ML-r2SCAN shifted to the HSE06 gap gives Bi2O5Pb2 (space group P2_1/c) an onset of direct absorption at 1 per μm of 3.03 eV.